At the ML-r²SCAN level, Bi2NiZn6 (P-62m) shows a shear modulus of elasticity of 13.4 GPa.

At the ML-r2SCAN+rVV10 level, C3H10Br3SSn (P21/c) shows an effective mass (holes) of 2.08 m_e.

At the ML-r²SCAN level, a (111)-oriented surface of MoZnBa2O6 (Fm-3m) (from the bulk band edges) shows an ionization potential (IP) of 4.81 eV.

At the ML-r²SCAN level, a (0001)-oriented surface of InSbS3 (R-3) shows an ionization potential (IP) of 6.08 eV.

At the ML-r2SCAN with hybrid band edges level, a-Si0.8Dy0.2O1.63N0.18/GaN (remark: a learned potential made the glass; this method failed a lab check; 4f levels left out) shows a conduction-band offset ΔEc (Si0.8Dy0.2O1.63N0.18 relative to GaN) of 3.33 eV.

According to ML-r2SCAN+rVV10, amorphous Al17.4Ta12.6Zr4.1O65.9 (remark: a learned potential made the glass) has a tensile modulus of 123 GPa.

At the ML-r²SCAN level, Ca2Pb2IrO6 (R-3) shows a shear modulus of elasticity of 24.2 GPa.

According to ML-r2SCAN+rVV10, Ti3Mo2Si3 (Amm2) has a bulk modulus K of 189 GPa.

At the ML-HSE06 + spin-orbit coupling level, the interface of In0.625Al0.25Ga0.125As with InP, (001) orientation, at the in-plane lattice constant of In0.125Ga0.875As (remark: this method failed a lab check) shows a valence-band offset (In0.625Al0.25Ga0.125As minus InP) of 0.39 eV.

At the ML model of a dielectric-dependent hybrid + spin-orbit coupling level, the interface of KTaO3 with AgNbO3, (001) orientation, at the in-plane lattice constant of PbTiO3 (remark: this method failed a lab check) shows a conduction-band offset (AgNbO3 minus KTaO3) of -0.61 eV.

At the ML-r2SCAN+rVV10 level, 1L-MoSi2N4/HfN (100) shows a work per unit area to rigidly separate the interface of 0.83 J/m².

At the ML-r2SCANh level, TlH2PO4 (P21/c) shows an estimated band gap of 5.46 eV.

According to ML-HSE06, a (041)-oriented surface of TiHf2N4 (Pbam) (from the bulk band edges) has an ionization potential (IP) of 5.14 eV.

According to ML-r2SCAN+rVV10, without spin-orbit coupling, averaged at 300 K, over all directions, Al11Ti14YRb7N33 (P-43m) has a mean hole effective mass mh* of 2.03 m_e.

According to an ML model of the study of adsorption in HSE06 (starting from r2SCAN's structures), the (103) surface of MnGe7Pd14Ru2 (I4/mmm) has a fluorine adsorption energy calculated with the HSE06 hybrid functional of -0.51 eV.

According to ML-r2SCAN+rVV10 with HSE06 band edges, 1L-Bi2Se3/VS2 (remark: this method failed a lab check) has an n-type barrier height of 0.09 eV.

At the ML-r2SCAN+rVV10 level, L12 CuAu3 (100) on a cubic C (110) substrate, lattice match 3 (remark: this method failed a lab check) shows a work of separation of 2.95 J/m².

According to ML-r²SCAN, Cu2As/Ge (100) has an energy per unit interface area of 0.46 J/m².

At the ML-r²SCAN level, Mn6Zn4Ni8As5Pd12 (I-4m2) shows an estimated band gap of 0.00 eV.

At the ML-r²SCAN level, Sn4Pd2LaSr (Amm2) shows a free-carrier plasma frequency of 4.21 eV.

At the ML-r2SCAN+rVV10 level, BiAl4Sr8Sb3Se20 (P-1) shows an effective mass (holes) of 2.80 m_e.

At the ML-r²SCAN level, the (10-11) surface of Ti2V3Ru (P63/mmc) shows a γ_surf of 2.83 J/m².

At the ML-r2SCAN+rVV10 with HSE06 band edges level, Pm-3m ErMg(110) on P42/nmc ZrO2(100) (remark: this method failed a lab check; 4f levels left out) shows an n-type barrier height of 0.76 eV.

At the ML-r²SCAN level, MgZn3Ag6F26 (Cmcm) shows a formation energy from the elements of -1.74 eV/atom.

According to ML-r²SCAN, ScGa2/In2AsP (001) has an energy per unit interface area of 0.11 J/m².

According to ML-RPBE, a (010)-oriented surface of PtNiSr4 (C2/c) has a ΔE_CO* (RPBE) of -1.24 eV.

At the ML-r²SCAN level, MoCrCaBaO8 (Cmcm) shows a CBM effective mass of 4.2 m_e.

At the ML-r²SCAN level, a (310)-oriented surface of Sc5O (C2/c) shows a γ_surf of 1.28 J/m².

According to ML-r²SCAN, Ca4YZr3Si16Pt8 (Amm2) has a free-carrier plasma frequency of 3.05 eV.

According to ML-r²SCAN, the (211) surface of GeHgIr (Imma) has a γ_surf of 0.83 J/m².

According to ML-r2SCAN+rVV10, amorphous Si–La–O–N (31.9 at.% Si, 6.5 at.% La, 37.6 at.% O and 24 at.% N) (remark: a learned potential made the glass) has a tensile modulus of 117 GPa.

According to ML-r2SCAN+rVV10 with HSE06 band edges, the orthorhombic CuTe (001)/orthorhombic Ca2Ge (001) interface (remark: this method failed a lab check) has an n-type barrier height of 0.73 eV.